Learned estimates of DFT results for possibly hypothetical materials

| Formula | Space group | Case | Functional | Result |
|---|---|---|---|---|
| Ga3MnNi3 | #176 | - | ML-r²SCAN | plasmonic quality factor −ε_1/ε_2 at 633 nm 0.09 |
| CaMgRa3Se5 | #125 | - | ML-r2SCAN+rVV10 shifted to the HSE06 gap | index of refraction at 589 nm 2.35 |
| La2Mg3Si4 | Cmce | - | ML-r²SCAN | volume-normalized absorption cross section of a small nanosphere in water (700–1350 nm) 4.62 μm²/μm³ |
| Ba2Fe3O3Se2 | #55 | at 300 K | ML-r²SCAN | C_V/V 2.12 MJ/(m³ K) |
| Li2Dy3Ga9 | Immm | - | ML-r²SCAN | average volume per atom 18.3 Å^3/atom |
| VPd7 | R-3m | - | ML-r²SCAN | solar absorptance α_s (opaque) 26.4 % |
| Ba4GeMnPt5Sb2Se5 | #156 | - | ML-r2SCAN+rVV10 | atomization energy per atom 4.83 eV per atom |
| Sc6PSe3S2 | C2/m | - | ML-r²SCAN | Debye temperature θ_D from the average phonon frequency 387 K |
| La2MnRu3 | #166 | - | ML-r²SCAN | average speed of sound 1.64 km/s |
| IrAuSn4 | P4/mmm | - | ML-r²SCAN | ρ × λ (worst axis) 17.9 ×10⁻¹⁶ Ω m² |
| Bi2NCl2F | Ibam | - | ML-HSE06 | predicted smallest same-k valence-to-conduction gap with SOC 2.76 eV |
| Sc2Pt4SnSi | Amm2 | - | ML-r²SCAN | Im ε_inter at ħω = 2 eV 20.6 |